Estimated by a model fitted to DFT

zinc blende InP, diffusion of interstitial Mn, net charge 0 | ML-r2SCAN | migration barrier 0.65 eV
m-ZrO₂, v_Zr-Ga_Zr | ML-HSE06 | association energy (Ga_Zr (q = -1) + v_Zr (q = -4) → (Ga_Zr-v_Zr) (q = -5), > 0 is attractive) -0.16 eV
cubic Y₂O₃ [Ia-3], Hf_Y-Ga_Y | surrogate HSE06 | association energy (Ga_Y (q = +1) + Hf_Y (q = +1) → (Ga_Y-Hf_Y) (q = +2), > 0 is attractive) 0 eV
sphalerite (ZnS), v_S-Hf_Zn | ML-HSE06 (remark: shallow levels aren't counted) | (1+/0) CTL above the VBM 2.04 eV